compound	symmetry	theory	remark	highest optical phonon frequency at Γ [cm⁻¹]
rhombohedral AgSiP	R3m	ML-r2SCAN+rVV10	without LO-TO splitting	549
orthorhombic Ac$_{3}$Ce$_{3}$VMoO$_{16}$	Immm	ML-r²SCAN	without LO-TO splitting	796